Machine-learning estimates for possibly hypothetical materials.

ML-r2SCAN+rVV10 predicts that Bi$_3$Ca$_2$La (space group Immm) has an ω$_p$ of 3.1 eV.
ML-r2SCAN gives the AgYCaSe$_3$ (011) surface (space group Cmcm) an ionisation energy of 5.4 eV.
ML-r2SCAN+D3 predicts that a-Si$_{33}$S$_{67}$ (remark: a learned potential made the glass) has an estimated band gap excluding tail states of 3.1 eV.
ML-r2SCAN gives AlTiGd$_3$Si$_3$O$_{10}$C$_2$ (space group I4$_1$/a) a G-modulus of 106 GPa.
ML-r2SCAN+U gives Cr$_2$PbBaO$_5$ (space group P2$_1$) (evaluated at temperature T = 300 K) a κ$_{lat}$ without phonon-isotope scattering of 1.9 W/(m K).
ML-PBE0 gives BaMgVF6 (space group P2/m) an estimated band gap E$_g$ of 4.4 eV.
ML-r2SCAN gives the SiMnPt$_5$ (110) surface (space group Cmmm) a surface energy γ of 1.9 J m-2.
ML-r2SCAN with HSE06 band edges predicts that a vanadium substitutional on aluminum in Al$_2$Ca$_3$As$_4$ (space group C2/c) (remark: further charges may be stable) has an acceptor ionization energy (-1/0) of 1.0 eV.
ML-r2SCAN predicts that IrRh$_4$Nb$_5$ (space group P4/mmm) has an estimated band gap E$_g$ of 0.0 eV.
ML-r2SCAN with HSE06 band edges predicts that the interface between Sc$_5$Si$_3$ and Si (111), with B segregated at the interface (remark: this method failed a lab check) has a Schottky barrier Φ$_n$ of 0.3 eV.
ML-HSE06 predicts that K3Ta2TcO8F (space group Pnnm) has an estimated band gap E$_g$ of 2.3 eV.
ML-r2SCAN predicts that Zn$_4$YSr$_3$ (space group P$\bar{4}$) has a ρ(300 K) of 48 μΩ cm.
ML-HSE06 predicts that B on Mg's site in Mg2SiO4 (space group Cmc21) (remark: further charges may be stable) has an acceptor ionization energy (-1/0) of 5.9 eV.
ML-r2SCAN+rVV10 gives amorphous 49.4GeO$_2$-38.2CaO-12.4Nb$_2$O$_5$ (mol%) (remark: a learned potential made the glass) an elastic modulus of 68 GPa.
ML-r2SCAN+rVV10 with HSE06 band edges predicts that the point defect Ge$_{Sn}$ in ordered MgSn$_{0.5}$Si$_{0.5}$As$_2$ (space group I$\bar{4}$) (under the most favorable growth conditions for the defect) (remark: further charges may be stable) has an E$_{form}$ (E$_F$ at midgap) of 0.1 eV.
ML-r2SCAN+D4 predicts that the AlPt$_2$S$_6$ (0001) surface (space group P$\bar{3}$1m) has a work function of 6.5 eV.
ML-HSE06 gives GaTaU$_3$Ac$_6$O$_{22}$ (space group P$\bar{1}$) a high-frequency dielectric constant of 4.2.
ML-r2SCAN with HSE06 band edges predicts that the point defect V$_{Se}$ in Be$_2$SeBr$_2$ (space group I4/mmm) (remark: further charges may be stable) has a transition level ε(0/+1) measured from the VBM of 1.9 eV.
ML-r2SCAN gives RaLiN (space group P2$_1$3) a high-frequency dielectric constant of 7.6.
ML-r2SCAN predicts that In$_2$MgTe$_4$ (space group I$\bar{4}$) has an electronic part of the relative permittivity at the r²SCAN level of 7.4.
ML-r2SCAN predicts that ScAgCr2O8 (space group I-4) has a static dielectric constant κ of 21.
ML-r2SCAN predicts that Au$_4$Ga$_4$YSr$_2$ (space group I4mm) has an estimated band gap E$_g$ of 0.0 eV.
ML-r2SCAN+rVV10 gives PaNaK$_2$Te$_4$ (space group P2/m) an electron effective mass of 10 m_0.
ML-r2SCAN gives TaBa on amorphous SiO2 (remark: a learned potential made the glass; this method failed a lab check) an EWF of 2.8 eV.
ML-r2SCAN+rVV10 with HSE06 band edges predicts that a Nb (110) [Im$\bar{3}$m] contact to BP (111)B [F$\bar{4}$3m] (remark: this method failed a lab check) has a Schottky barrier Φ$_n$ of 0.9 eV.
ML-r2SCAN+rVV10 with HSE06 band edges predicts that Al$_2$O$_3$ (01$\bar{1}$2) [R$\bar{3}$c] grown on InGaSb$_2$ (100) [P$\bar{4}$m2] [zincblende (110)] has a VBO (Al$_2$O$_3$ relative to InGaSb$_2$) of -4.1 eV.
ML-HSE06 gives the (100) surface of CrSe3 (space group P21/c) (from the bulk band edges) an ionisation energy of 5.6 eV.
ML-r2SCAN gives the (101) surface of AsZn2 (space group I4/mmm) a work function of 4.4 eV.
ML-HSE06 gives the point defect V$_{O}$ in Dy$_3$FeO$_6$ (space group P2$_1$/m) (remark: further charges may be stable; 4f levels left out) a transition level ε(0/+1) measured from the VBM of 3.1 eV.
ML-r2SCAN gives Cs2V9Fe8Co3As4 (space group P-6m2) a bulk modulus of 62 GPa.
ML-r2SCAN+U predicts that BaPuO$_4$(OH)·H$_2$O (space group P$\bar{1}$) has an electron effective mass of 19 m_0.
ML-r2SCAN predicts that the (101) surface of TaVNi14 (space group P4/mmm) has a work function of 4.7 eV.